NbCo₃RhW₃ (P2/c, monoclinic) / ML-r2SCAN / formation enthalpy: 0.0 eV per atom
Sc₂S₃ (C2/m, monoclinic), fluorine at the sulfur position (F_{S}) / ML-HSE06 (remark: further charges may be stable) / E(1+/0) - E_VBM: 1.9 eV
LaPdAl4 (Cmcm), (111) surface / ML-r2SCAN / γ_surf: 1.3 J m-2
YSe₃ (P4̄2₁m, tetragonal) / ML-r2SCAN+rVV10 (remark: without LO-TO splitting) / highest optical phonon frequency at Γ: 237 cm⁻¹
Y15MnO16(O2)8 (Cm), (120) surface / ML-r2SCAN / γ_surf: 1.0 J m-2
Zr₃Ir/Si(001) contact, with interfacial Mg / ML-r2SCAN with HSE06 band edges (remark: this method failed a lab check) / ΦBn: 0.3 eV
Ca₂ZnWO₆ (I4/m, tetragonal) / ML-r2SCAN / valence-band hole effective mass: 1.7 m0
amorphous Se-Sb-Si (45 at.% Sb and 6 at.% Si, balance Se) / an ML model of a learned potential / ρ_mass: 5.0 g/cm³